Estimates, from a fitted model

Columns: ML-estimated highest zone-centre phonon frequency [meV]; ML-estimated incompressibility [GPa]
Hf0.7Zr0.3SiO4 130, 239
KRhC2 230, 42.0
ZnP2O4 [P2_1/c, #14] 130, 38.9
PbHfSe3 [Pnma, #62] 27, 35.2
Rb3CaH5 120, 14.8
AlV2ZnI3O15 120, 44.8
Si(Ga3O5)4 120, 179
Rb2DyPtCl9 43, 14.8
ScV0.2P0.8O4 140, 152
Ca2BeWO6 120, 154
CoSnSbO6 94, 191
Ni5Te4S12F2 [C2/c, #15] 59, 44.7
Hf2C3Nb 80, 260
Sr0.1Ba1.9La2ZnW2O12 100, 108
GaSe0.1Te0.9 35, 33.1
MgZn2NiTe2O9 97, 134
KCd2O6I 86, 74
Na9Al3GeH20 200, 27.1
Mn3PdN0.8455O0.0445 68, 131
Rb2W5O16 130, 91
Cs2RbInCl6 38, 16.0
SeGe5.9Sn0.1 34, 51
Cu2MgH20N2O6Cl8 350, 20.0
Ce3Sb4 [R-3m] 22, 63